Estimated by a model fitted to DFT

Formula	Functional	Remark	Work per unit area to separate the interface into two free surfaces [J m⁻²]
Fm-3m Pb(111) on P-3m1 BaMg2Sb2(10-11)	surrogate r²SCAN+rVV10	this method failed a lab check: work of separation	0.6